{"compound": "ScCr3HfSe8", "space_group": "R3m", "method": "ML-DFT (r2SCAN)", "highest longitudinal phonon frequency at gamma [cm-1]": 299}
{"compound": "trigonal Mg₂CoBr₆", "space_group": "P3̄1m", "method": "ML-r²SCAN+U+rVV10", "highest longitudinal phonon frequency at gamma [cm-1]": 299}
{"compound": "Al4B6O15", "space_group": "P21", "method": "ML-r²SCAN+rVV10", "highest longitudinal phonon frequency at gamma [cm-1]": 1588}
{"compound": "orthorhombic CuAlSSe", "space_group": "I2₁2₁2₁", "method": "ML-DFT (r2SCAN)", "highest longitudinal phonon frequency at gamma [cm-1]": 459}
{"compound": "monoclinic TlFO", "space_group": "C2/m", "method": "ML-r²SCAN+rVV10", "highest longitudinal phonon frequency at gamma [cm-1]": 625}
{"compound": "rhombohedral Ba₃MgPdO₆", "space_group": "R3̄c", "method": "ML-DFT (r2SCAN)", "highest longitudinal phonon frequency at gamma [cm-1]": 596}
{"compound": "triclinic NaPr(TeO₄)₂", "space_group": "P1̄", "method": "ML-DFT (r2SCAN)", "highest longitudinal phonon frequency at gamma [cm-1]": 834}
{"compound": "BaLu2S4", "space_group": "Pnma", "method": "ML-r²SCAN+rVV10", "highest longitudinal phonon frequency at gamma [cm-1]": 337}